A fitted model's guesses for materials that may not exist.

When orthorhombic Zr₂Ta₃TiN₅ (Cmc2₁) is calculated with ML-r2SCAN, the electrical resistivity at 300 K is 43.3 micro-ohm cm.